Surrogate-model predictions

[ML-HSE06] 2H-WS2 [P63/mmc], nearest-neighbor pair of a Mg_W substitution and a chlorine atom occupying a sulfur site: E_B (neutral) = 2.36 eV
[ML-HSE06] zinc-blende GaAs, Ge substituting for Ga paired with the As vacancy at nearest-neighbour distance: binding energy in the neutral charge state = 1.48 eV